Estimated by a model fitted to DFT

GeO<sub>2</sub> (100) (rutile structure) with a Cu<sub>3</sub>Au (111) overlayer / ML-r²SCAN+rVV10 (remark: this method failed a lab check: a work of adhesion's change between two substrates) / ideal work of separation: 0.7 J/m²
Pbam Ca2SnO4(101) on Pbam Pb3O4(100) / ML-r²SCAN+rVV10 / ideal work of separation: 0.99 J/m²
tetragonal TaAs (101) deposited on cubic MgPd (110) / ML-r²SCAN+rVV10 / ideal work of separation: 2.32 J/m²
cubic Al (111) deposited on monoclinic Cu<sub>6</sub>Sn<sub>5</sub> (100) / ML-r²SCAN+rVV10 / ideal work of separation: 1.61 J/m²